Surrogate-model predictions

surrogate r2SCAN+rVV10 gives CuCl (100) [F-43m] with a ZnGa2Se4 (100) [I-4] overlayer an ideal work of separation (W_sep) of 0.5 J/m^2. surrogate r2SCAN+rVV10 predicts that Co (0001) [P63/mmc] with a Ni3Se2 (01-12) [R32] overlayer has an ideal work of separation (W_sep) of 2.1 J/m^2. surrogate r2SCAN+rVV10 predicts that Pm-3m YMg(110) on R-3m KNdS2(10-14) (remark: this method failed a lab check: work of separation) has an ideal work of separation (W_sep) of 1 J/m^2. surrogate r2SCAN+rVV10 gives Ta2Se (001) [P4/nmm] with a Mo5Ge3 (100) [I4/mcm] overlayer an ideal work of separation (W_sep) of 1.1 J/m^2. surrogate r2SCAN+rVV10 predicts that the C (0001) (graphite structure)–Mg (0001) interface (remark: this method failed its lab check) has a separation work of 0.3 J/m^2. surrogate r2SCAN+rVV10 predicts that BaMgF4 (010) [Cmc21] with a LiCoO2 (10-14) [R-3m] overlayer has an ideal work of separation (W_sep) of 0.9 J/m^2. surrogate r2SCAN+rVV10 gives Nb2O5 (100) [C2/c] with an YbPd (111) [Pm-3m] overlayer (remark: this method failed a lab check: work of separation) an ideal work of separation (W_sep) of 1.6 J/m^2. surrogate r2SCAN+rVV10 gives Fm-3m NbC(100) on P213 RhSi(100) an ideal work of separation (W_sep) of 2.9 J/m^2. surrogate r2SCAN+rVV10 gives the Ca-terminated CaSnO3 (010) (orthorhombic perovskite type)–NiAl (110) interface (remark: this method failed a lab check: a work of adhesion's change between two substrates) a separation work of 1.1 J/m^2. surrogate r2SCAN+rVV10 gives Ta(110) on Ta3N5(011) (pseudobrookite structure) (remark: this method failed its lab check) a separation work of 2.9 J/m^2. surrogate r2SCAN+rVV10 gives Pnnm Zr2Se(010) on P6/mmm MgB2(10-10) an ideal work of separation (W_sep) of 4.8 J/m^2. surrogate r2SCAN+rVV10 predicts that FeAs2 (001) [Pnnm] with a TiB2 (0001) [P6/mmm] overlayer (remark: this method failed a lab check: work of separation) has an ideal work of separation (W_sep) of 4.7 J/m^2.